Machine-learning estimates, not calculations

ML-HSE06 predicts that the Si_N substitutional defect as a nearest neighbour of the F interstitial in hexagonal GaN has a binding energy (positive if they attract) (Si_N(+1) + F_i(-1) → Si_N–F_i(0)) of 1.75 eV.